These calculated values have been blurred a little, so none is exact

| formula | system | method | remark | ε(+1/0) − E_V [eV] |
|---|---|---|---|---|
| monoclinic HfO2 | single Al atom replacing Hf immediately neighbouring La substituting for Hf | approximate HSE06 | the host may rearrange around Al_Hf–La_Hf(+1); a lower state of Al_Hf–La_Hf(+1) may be missing; the host may rearrange around Al_Hf–La_Hf(0) | 0.36 |